A fitted model's guesses for possibly hypothetical materials

Calculations on ZrSc2InAgS7 (space group P-1) with ML-HSE06 yield a predicted energy gap of 1.84 eV.